Machine-learning estimates, not calculations

[surrogate r2SCAN+rVV10] I41/a SrMoO4(001) on Fm-3m CdO(100): ideal work of separation = 0.58 J/m2
[surrogate r2SCAN+rVV10] cubic K2PdCl6 (110) with a fcc Pd (110) overlayer (remark: this method failed a lab check: work of separation): ideal work of separation = 1.47 J/m2
[surrogate r2SCAN+rVV10] rhombohedral YOF (0001) with a hexagonal ZnO (0001)B overlayer: ideal work of separation = 0.97 J/m2
[surrogate r2SCAN+rVV10] R-3m Ti8C5(0001) on I4/mcm CoSn2(110): ideal work of separation = 3.46 J/m2
[surrogate r2SCAN+rVV10] cubic LaAlO3 (100) with a monoclinic Pd7Se2 (10-1) overlayer (remark: this method failed a lab check: work of separation): ideal work of separation = 1.45 J/m2
[surrogate r2SCAN+rVV10] Fm-3m TiN(100) on P63/mmc Nb2AlC(0001): ideal work of separation = 3 J/m2
[surrogate r2SCAN+rVV10] cubic Sr3SnO (100) with an orthorhombic HfSi (001) overlayer: ideal work of separation = 1.43 J/m2
[surrogate r2SCAN+rVV10] P63/mmc NiAs(10-10) on P63/mmc Pt2B(10-10): ideal work of separation = 1.82 J/m2
[surrogate r2SCAN+rVV10] Pmmn Cu3Sn(001) on I41/a SrZnF4(101) (remark: this method failed a lab check: work of separation): ideal work of separation = 0.71 J/m2
[surrogate r2SCAN+rVV10] tetragonal AgIn5Se8 (001) with a tetragonal Zr3Te (110) overlayer (remark: this method failed a lab check: work of separation): ideal work of separation = 3.2 J/m2
[surrogate r2SCAN+rVV10] Pb(001) on TiO2(110) (brookite structure) (remark: this method failed a lab check: a work of adhesion's change between two substrates): ideal work of separation = 0.45 J/m2
[surrogate r2SCAN+rVV10] C49-type HfSi2 (101) covered by Co (0001) (remark: this method has passed no lab check, and failed one on pairs that react): ideal work of separation = 3.82 J/m2